Approximate values from a learned model for materials that may not exist

ML-r2SCAN with HSE06 band edges run on AlTiCu₂Se₂S₂ (space group C2, No. 5), N replacing Se, under the most favorable growth conditions for the defect (remark: further charges may be stable) finished: formation energy with the Fermi level at midgap = 2.1 eV
ML-r2SCAN with hybrid band edges run on film of a-La₀.₉Tm₀.₁O₁.₅ on GaN (remark: a learned potential made the glass; this method failed a lab check; 4f levels left out) finished: electron injection barrier = 1.7 eV
an ML model of a learned potential run on amorphous As14Sb13Se73 finished: density = 4.6 g/cm³
ML-r2SCAN+rVV10 run on AgIn3P2S2 (space group P-4m2), (114) surface, from the bulk band edges finished: ionization energy = 5.5 eV
ML-r2SCAN run on BaPd2Sn2 (space group C2/m), (001) surface finished: surface formation energy = 0.7 J/m²
ML-r2SCAN run on Cs4SnGe6Si2 (space group Cm), (010) surface finished: ionization energy = 3.0 eV
ML-r2SCAN+rVV10 with HSE06 band edges run on TiC(100)/single-layer HfSe₂ junction (remark: this method failed a lab check) finished: ΦBn = 0.2 eV
ML-r2SCAN+rVV10 run on Bi₁₆In₁₆Zn₃Ca₉ (space group I4/m, No. 87), (130) surface plane finished: E_vac − EF = 3.9 eV
ML-r2SCAN+rVV10 run on amorphous N₉₃H₇ (density 3.035 g/cm³) (remark: a learned potential made the glass) finished: Young's modulus of elasticity = 396 GPa
ML-HSE06 run on V₅ScLaAg₅Cs₁₂Te₂₄ (space group P1, No. 1) finished: predicted band-gap energy = 1.2 eV
ML-PBEsol run on CoZr₂Ge (space group Pmn2₁, No. 31) finished: bulk modulus K = 143 GPa
ML-r2SCAN+rVV10, from the Fermi surface run on Al₅Mg₃Ba₄ (space group P6₃/mmc, No. 194) finished: average plasma frequency ωp = 2.4 eV